Machine-learning estimates, not calculations

wurtzite ZnO (space group P63mc), Ga on Zn's site next to Mn on Zn's site | ML-estimated HSE06 | binding energy of the +1 complex 0.06 eV
monoclinic ZrO$_2$, complex of vanadium at an interstitial site and a zirconium self-interstitial | surrogate HSE06 (remark: shallow levels aren't counted) | (+1/0) CTL above the VBM 4.44 eV
zinc-blende InP (space group F-43m), As_In-V_In pair | surrogate HSE06 | binding energy (positive if they attract) (As_In(+1) + v_In(-1) → As_In–v_In(0)) 1.37 eV
monoclinic HfO2 (space group P21/c), interstitial Fe beside substitutional Al on the Hf sublattice | estimated HSE06 | binding energy (positive if they attract) (Al_Hf(0) + Fe_i(+3) → Al_Hf–Fe_i(+3)) 1.98 eV
Ga2O3, Cr_int in charge state +1, β-phase | ML-estimated HSE06 | migration energy 0.35 eV
zinc-blende GaAs, interstitial H next to interstitial H | ML-estimated HSE06 | binding energy evaluated at the conduction band's bottom 1.01 eV
diamond-cubic Ge (space group Fd-3m), complex of interstitial Cu and P substituting for Ge at nearest-neighbour separation | ML-HSE06 | binding energy (positive if they attract) (P_Ge(+1) + Cu_i(+1) + 2 e⁻ → P_Ge–Cu_i(0)) 0.12 eV
wurtzite GaN (space group P63mc), Zn occupying one Ga site and one Cu atom in an interstitial position on neighbouring sites | estimated HSE06 (remark: shallow levels aren't counted) | E_C − ε(+1/0) 1.99 eV
zinc-blende BAs, Si in place of one As atom next to a Mn_i interstitial | surrogate HSE06 | pair binding energy (Si_As(-1) + Mn_i(+1) → Si_As–Mn_i(0)) 0.87 eV
quartz (SiO2) (space group P3221), complex of a single O interstitial and an interstitial C atom at nearest-neighbour separation | ML-estimated HSE06 (remark: shallow levels aren't counted) | transition level above valence band (-2/-4) 7.2 eV
2H-WSe2 (space group P63/mmc), complex of S at a Se site and Zn at a W site | ML-predicted HSE06 | complex binding energy, S_Se(0) + Zn_W(-3) → S_Se–Zn_W(-3) 0.14 eV
w-AlN, nearest-neighbour configuration of the I-on-N substitution and a single Ag atom replacing Al | surrogate HSE06 | binding energy of the neutral pair 8.23 eV